# ML estimates (not first-principles results)

Crystal; Space group; Theory; Shear modulus [GPa]
CaTa3S6; No. 193; ML-r2SCAN+D4; 46.8